* La3Ag4Sn2Ge2 in Immm: ML-DFT (r2SCAN) atomization energy per atom 4.03 eV atom⁻¹